# A fitted model's guesses

ML-r²SCAN+rVV10 run on (H₃O)UVO₆ (P2₁/c) finished: effective mass of electrons = 12.4 m_0
ML-r²SCAN+rVV10 run on Tm₈SnTe₄Pb₃Se₁₂ (P1̄) finished: effective mass of electrons = 0.50 m_0
ML-r²SCAN+rVV10 run on Rb₂MgBr₃F (Immm) finished: effective mass of electrons = 0.37 m_0
ML-r²SCAN+rVV10 run on BaSiSe3 (P21/c) finished: effective mass of electrons = 1.19 m_0
ML-r²SCAN+rVV10 run on Rb2TlI3 (Immm) finished: effective mass of electrons = 0.54 m_0
ML-r2SCAN run on AlTiTaO6 (Pnc2) finished: effective mass of electrons = 3.1 m_0
ML-r²SCAN+rVV10 run on Cs₂Ag₂P₂S₆ (C2/m) finished: effective mass of electrons = 0.50 m_0
ML-r²SCAN+rVV10 run on NaCa2LaSe4 (R32) finished: effective mass of electrons = 0.59 m_0
ML-r2SCAN run on Al₂In₅P₇ (I4̄m2) finished: effective mass of electrons = 0.151 m_0
ML-r²SCAN+U run on Zn4Fe3OF15 (P-421m) finished: effective mass of electrons = 32 m_0
ML-r²SCAN+U run on Cs2Pu2O7 (C2/m) finished: effective mass of electrons = 3.6 m_0
ML-r2SCAN run on AgGa₂₄B₇N₃₂ (P1) finished: effective mass of electrons = 2.17 m_0